Formula & Space group & System & Theory & Remark & Result \\
\hline
Ru2Si contact on Ge(001) & - & - & ML-DFT-r2SCAN & - & interface energy 0.8 J/m² \\
In2S3 & I41/amd & interstitial Li & ML-DFT-HSE06 & further charges may be stable & transition level above valence band (+1/0) 1.9 eV \\
Na8CeO6 & R-3 & - & ML-GW (G₀W₀@r2SCAN) & - & predicted band gap 5.0 eV \\
AgCuMnSiTeSe3 & P1 & neutral vacant Cu site (VCu), at the Cu-rich extreme & ML-r2SCAN+rVV10 & - & formation energy 0.3 eV \\
Zn3WO6 & I-42m & - & ML-r2SCAN+rVV10 & - & formation energy -1.9 eV per atom \\
CsHf2(AsO4)3 & R-3c & - & ML-DFT-r2SCAN & - & electron effective mass 0.5 electron masses \\
Ar(110) grown on BaF2(111) & - & - & ML-r2SCAN+rVV10 with HSE06 band edges & - & valence offset (film less substrate) -2.1 eV \\
Nb2MnAl5(112) surface & P-4m2 & - & ML-r2SCAN+rVV10 & - & work function 4.4 eV \\
hexagonal La(0001)/CuSe2(101) junction & - & - & ML-r2SCAN+rVV10 & this method failed a lab check & work of separation 3.9 J/m² \\
Pt3Sn(111)–corundum-type Al2O3(0001) interface & - & - & ML-r2SCAN+rVV10 with HSE06 band edges & - & electron barrier 5.6 eV \\
RbKSnSi3As6 & C2/c & vacancy-mediated K self-diffusion, ion charge: 2, path: the easiest & ML-r2SCAN+rVV10 on a learned potential's paths & - & migration barrier 0.8 eV \\
TcB3O8 & P-1 & - & ML-DFT-r2SCAN & - & electronic permittivity 3.1 \\